Rough figures, taken from calculations and perturbed at random

ZnO (space group P63mc), interstitially diffusing Co in the +2 charge state, wurtzite, unpaired electrons: 3
functional: approximate r2SCAN
activation energy for migration (within the (0 0 1) plane): 0.83 eV

Al2O3, interstitially diffusing Br [+1], θ-phase
functional: approximate HSE06
migration barrier (along [0 1 0]): 0.07 eV